Estimated by a model fitted to DFT

We ran estimated r²SCAN+rVV10 on tetragonal FeNi(100)/TiO2(110) [P42/mnm] (remark: this method failed a lab check: work of separation) and found that its ideal work of separation (W_sep) is 1.88 J/m². When orthorhombic Ru4Si3(010)/monoclinic BiO2(100) is calculated with estimated r²SCAN+rVV10 (remark: this method failed a lab check: work of separation), the ideal work of separation (W_sep) is 1.25 J/m². When tetragonal Nb5Se4(110)/cubic Na2Te(110) is calculated with estimated r²SCAN+rVV10 (remark: this method failed a lab check: work of separation), the ideal work of separation (W_sep) is 0.67 J/m². We ran estimated r²SCAN+rVV10 on cubic Nb3Pt(110)/orthorhombic SrH2(100) (remark: this method failed a lab check: work of separation) and found that its ideal work of separation (W_sep) is 2.14 J/m². When a Sb(0001)/Mo2C(110) (ζ-Fe2N type) stack is calculated with estimated r²SCAN+rVV10 (remark: this method has passed no lab check, and failed one on pairs that react), the separation work is 2.25 J/m². When Pm-3m RbAu(110) on R-3m CuFeO2(01-12) is calculated with estimated r²SCAN+rVV10, the ideal work of separation (W_sep) is 0.81 J/m². When hexagonal Zr(0001)/hexagonal Nb3S4(11-20) is calculated with estimated r²SCAN+rVV10, the ideal work of separation (W_sep) is 2.84 J/m². When I41md NbAs(001) on P63/mmc Zn(0001) is calculated with estimated r²SCAN+rVV10, the ideal work of separation (W_sep) is 3.11 J/m². We ran estimated r²SCAN+rVV10 on cubic SrCl2(110)/tetragonal Cu2HgSiTe4(110) and found that its ideal work of separation (W_sep) is 0.38 J/m². When I41md NbP(001) on Pm-3m ThRh3(100) is calculated with estimated r²SCAN+rVV10, the ideal work of separation (W_sep) is 5.2 J/m². When monoclinic NbAs2(20-1)/HfO2(100) [Pca21] is calculated with estimated r²SCAN+rVV10 (remark: this method failed a lab check: work of separation), the ideal work of separation (W_sep) is 1.02 J/m². We ran estimated r²SCAN+rVV10 on P63/mcm Hf5Si3(0001) on P63/mcm Hf5Al3N(0001) and found that its ideal work of separation (W_sep) is 4.9 J/m². We ran estimated r²SCAN+rVV10 on orthorhombic SrSnO3(010)/rhombohedral NaYS2(10-14) and found that its ideal work of separation (W_sep) is 2.04 J/m². When tetragonal W2B(001)/cubic NdZn(100) is calculated with estimated r²SCAN+rVV10, the ideal work of separation (W_sep) is 3.71 J/m². We ran estimated r²SCAN+rVV10 on cubic ScSe(100)/monoclinic Ca3WO6(10-1) (remark: this method failed a lab check: work of separation) and found that its ideal work of separation (W_sep) is 1.46 J/m². When tetragonal Ni3P(110)/cubic Ca(100) is calculated with estimated r²SCAN+rVV10, the ideal work of separation (W_sep) is 2.35 J/m². When cubic Cr(111)/cubic NaBr(110) is calculated with estimated r²SCAN+rVV10 (remark: this method failed a lab check: work of separation), the ideal work of separation (W_sep) is 0.79 J/m². We ran estimated r²SCAN+rVV10 on cubic PdCu3(100)/cubic Sr3BiN(100) (remark: this method failed a lab check: work of separation) and found that its ideal work of separation (W_sep) is 1.36 J/m². When an AgMg(110)/MoB(110) (α-MoB type) stack is calculated with estimated r²SCAN+rVV10 (remark: this method has passed no lab check, and failed one on pairs that react), the separation work is 2.48 J/m². We ran estimated r²SCAN+rVV10 on cubic Co(100)/cubic Rb2TeCl6(111) (remark: this method failed a lab check: work of separation) and found that its ideal work of separation (W_sep) is 0.96 J/m². When Pm-3m LaPb3(110) on Pm-3m TiRu(110) is calculated with estimated r²SCAN+rVV10, the ideal work of separation (W_sep) is 2.39 J/m². When orthorhombic YGe(111)/tetragonal Na4OI2(001) is calculated with estimated r²SCAN+rVV10 (remark: this method failed a lab check: work of separation), the ideal work of separation (W_sep) is 0.42 J/m². We ran estimated r²SCAN+rVV10 on orthorhombic PdGe(111)/orthorhombic PdSi(111) and found that its ideal work of separation (W_sep) is 2.55 J/m². We ran estimated r²SCAN+rVV10 on cubic HoTe(100)/rhombohedral Bi3Se4(0001) and found that its ideal work of separation (W_sep) is 0.7 J/m².